Crystal & Symmetry & Method & Interband ε2 (0.75 eV) \\
\hline
Zr₄Ti₃N & P3̄1m & ML-r2SCAN & 51 \\
La2SbSe & R-3m & ML-r²SCAN+rVV10 & 1.7 \\
CoZr₄Zn₃ & P4/mmm & ML-r2SCAN & 37 \\
CaLaIn₂Ni₃ & I4̄ & ML-r2SCAN & 45 \\
CaAg₂Ge & Pmmn & ML-r2SCAN & 19 \\
NbGa₂Fe₆Mo₁₅ & I4/mmm & ML-r2SCAN & 81 \\
YRu₃ & Pm3̄n & ML-r2SCAN & 82 \\
Sc2Pd2Ga & Immm & ML-r2SCAN & 42 \\
SrAgAs & I4₁md & ML-r2SCAN & 2.9 \\
La₈Zn₃HPb₄O₄ & R3̄m & ML-r²SCAN+rVV10 & 18 \\
HfSiRuW₃ & P1̄ & ML-r2SCAN & 50 \\
CaIrGa & P4/nmm & ML-r²SCAN+rVV10 & 18 \\
V4Rh & C2/m & ML-r2SCAN & 84 \\
Y₂RhNiAl₄ & Amm2 & ML-r2SCAN & 32 \\
CsFe₆Cu₄O₁₃ & P1̄ & ML-r2SCAN & 2.1 \\
Tl₃Se₂Bi & Immm & ML-r²SCAN+rVV10 & 8 \\
FeSiRu & P4₁ & ML-r2SCAN & 36 \\
TbMgZr₂Ga₄Pt₄ & Pmmn & ML-r2SCAN & 34 \\
LaThSi₃ & Cmcm & ML-r2SCAN & 52 \\
TmZr₃Zn₅Ge₉ & I4/mmm & ML-r2SCAN & 42 \\
MnFe₂PdS₄ & Pmm2 & ML-r2SCAN & 10 \\
Sr₂AlCoAs₂Pd₄ & P3m1 & ML-r2SCAN & 30 \\
Pt6ZnSn & P-6m2 & ML-r2SCAN & 43 \\
ScRh3B & P4mm & ML-r2SCAN & 28 \\